Every entry in this file is a machine-learned estimate of what the listed functional would return, not a calculated or measured result. Some random noise has been added.

Method: ML-HSE06; property: binding energy; structure: W substituting for Si as a nearest neighbour of the Hf_i defect in 4H-SiC (remark: all defects neutral); value: 2.84 eV.
The ML-HSE06 data give the binding energy (energy released when two neutral defects form a neutral pair) for the 1NN complex of Bi on the S sublattice with a single Be atom replacing W in monolayer WS2 as about 1.62 eV.
The table lists the ML-HSE06 pair stabilization energy (energy saved by combining two neutral defects into a neutral complex) for a complex of Re at a site normally held by Cd and Br substituting for Te at nearest-neighbour separation in zinc-blende CdTe as about -0.5 eV.
With the ML-HSE06 functional, the neutral binding energy (referenced to the two isolated neutral defects, positive if pairing is favoured) for fluorite CaF2 containing one Bi atom in place of a host F atom and substitutional Cd on the Ca site as nearest neighbours works out to about 1.53 eV.
Modelling a single Ti interstitial in the first coordination shell of interstitial Zr in bulk 2H-WSe2 with ML-HSE06, one finds that the neutral binding energy (referenced to the two isolated neutral defects, positive if pairing is favoured) is about 1.4 eV.
Note that the ML-HSE06 neutral-pair binding energy for a complex of Be at a site normally held by Ga and the Pd_i defect at nearest-neighbour separation in GaP is about 1.5 eV.
The binding energy (separated minus paired, all defects neutral) for one Y atom in place of a host Hf atom and Sn on the Hf sublattice side by side in HfO2 (P21/c), according to ML-HSE06, is 0.4 eV.
Entry for a defect pair in CeO2 (Fm-3m) with a vacancy left by a missing Ce atom next to Ni on the Ce sublattice: ML-HSE06 neutral complex binding energy = -0.7 eV.
According to ML-HSE06, the binding energy (cost of moving the two defects far apart, all species neutral) for the V_Ge defect immediately neighbouring Ba substituting for Ge in rutile GeO2 equals 3.67 eV.
